ML-DFT-r2SCAN predicts that amorphous Ge0.39Sb0.14Se0.17S0.3 (remark: a learned potential made the glass) has a low-frequency dielectric constant of 19.4.
ML-DFT-r2SCAN gives amorphous Si56Al19P13Y12 oxide (remark: a learned potential made the glass) a low-frequency dielectric constant of 5.57.
ML-DFT-r2SCAN predicts that amorphous Ga0.56Sn0.44O1.72 (remark: a learned potential made the glass) has a low-frequency dielectric constant of 13.2.
ML-DFT-r2SCAN predicts that amorphous S76B24 oxynitride with 64% N (remark: a learned potential made the glass) has a low-frequency dielectric constant of 7.19.
ML-DFT-r2SCAN predicts that amorphous Nb62Ni31B7 oxide (remark: a learned potential made the glass) has a low-frequency dielectric constant of 19.2.
ML-DFT-r2SCAN gives amorphous Sb0.32Se0.68 (remark: a learned potential made the glass) a low-frequency dielectric constant of 25.1.
ML-DFT-r2SCAN predicts that amorphous In0.06Ge0.13Se0.81 (remark: a learned potential made the glass) has a low-frequency dielectric constant of 9.7.
ML-DFT-r2SCAN gives amorphous Sn71La29 oxynitride with 42% N (remark: a learned potential made the glass) a low-frequency dielectric constant of 21.7.
ML-DFT-r2SCAN predicts that amorphous Hf87Al9Nb4 oxide (remark: a learned potential made the glass) has a low-frequency dielectric constant of 18.8.
ML-DFT-r2SCAN gives amorphous In0.7Zn0.25Si0.05O1.4 (remark: a learned potential made the glass) a low-frequency dielectric constant of 15.0.
ML-DFT-r2SCAN gives amorphous Hf63Ni37 oxide (remark: a learned potential made the glass) a low-frequency dielectric constant of 18.1.
ML-DFT-r2SCAN predicts that amorphous silicon yttrium aluminum oxynitride (Y/(Si+Y+Al) = 0.38, Al/(Si+Y+Al) = 0.03, N/(N+O) = 0.46) (remark: a learned potential made the glass) has a low-frequency dielectric constant of 12.3.
ML-DFT-r2SCAN predicts that amorphous Sb63Al21Mg16 oxide (remark: a learned potential made the glass) has a low-frequency dielectric constant of 12.6.
ML-DFT-r2SCAN gives amorphous Ta0.44Ti0.31Ba0.17Y0.08O2.01 (remark: a learned potential made the glass) a low-frequency dielectric constant of 19.9.
ML-DFT-r2SCAN gives amorphous Sr0.59Si0.32Ge0.09O1.41 (remark: a learned potential made the glass) a low-frequency dielectric constant of 10.5.
ML-DFT-r2SCAN predicts that amorphous Zr0.73Si0.2Hf0.07O2 (remark: a learned potential made the glass) has a low-frequency dielectric constant of 18.4.
ML-DFT-r2SCAN predicts that amorphous lanthanum hafnium oxynitride (Hf/(La+Hf) = 0.06, N/(N+O) = 0.22) (remark: a learned potential made the glass) has a low-frequency dielectric constant of 27.3.
ML-DFT-r2SCAN gives amorphous Ge0.37Sb0.08Te0.24Se0.31 (remark: a learned potential made the glass) a low-frequency dielectric constant of 24.5.
ML-DFT-r2SCAN gives amorphous Si0.14As0.47Se0.39 (remark: a learned potential made the glass) a low-frequency dielectric constant of 9.6.
ML-DFT-r2SCAN predicts that amorphous Ti85P15 oxide (remark: a learned potential made the glass) has a low-frequency dielectric constant of 23.2.
ML-DFT-r2SCAN predicts that amorphous Si60Fe40 oxynitride with 45% N (remark: a learned potential made the glass) has a low-frequency dielectric constant of 9.2.
ML-DFT-r2SCAN predicts that amorphous Hf0.48As0.2B0.32 (remark: a learned potential made the glass) has a low-frequency dielectric constant of 17.5.
ML-DFT-r2SCAN gives amorphous Al64Zr36 oxynitride with 20% N (remark: a learned potential made the glass) a low-frequency dielectric constant of 14.9.
ML-DFT-r2SCAN gives amorphous silicon yttrium oxynitride (Y/(Si+Y) = 0.22, N/(N+O) = 0.35) (remark: a learned potential made the glass) a low-frequency dielectric constant of 8.7.
ML-DFT-r2SCAN predicts that amorphous Ti0.4Se0.54S0.06 (remark: a learned potential made the glass) has a low-frequency dielectric constant of 22.9.
ML-DFT-r2SCAN predicts that amorphous Al27N73 at 2.385 g/cm³ (remark: a learned potential made the glass) has a low-frequency dielectric constant of 9.5.
ML-DFT-r2SCAN gives amorphous silicon strontium oxynitride (Sr/(Si+Sr) = 0.26, N/(N+O) = 0.35) (remark: a learned potential made the glass) a low-frequency dielectric constant of 8.4.
ML-DFT-r2SCAN gives amorphous Si0.85Hf0.15O2 (remark: a learned potential made the glass) a low-frequency dielectric constant of 4.87.
ML-DFT-r2SCAN predicts that amorphous Si0.74Mg0.14Ge0.12O1.86 (remark: a learned potential made the glass) has a low-frequency dielectric constant of 4.82.
ML-DFT-r2SCAN predicts that amorphous Hf66Sc30Zr4 oxynitride with 38% N (remark: a learned potential made the glass) has a low-frequency dielectric constant of 23.8.
ML-DFT-r2SCAN predicts that amorphous Ag0.17Zr0.15C0.57N0.11 (density 2.866 g/cm³) (remark: a learned potential made the glass) has a low-frequency dielectric constant of 16.5.
ML-DFT-r2SCAN gives amorphous Sn0.07Ge0.27Te0.37Se0.29 (remark: a learned potential made the glass) a low-frequency dielectric constant of 21.7.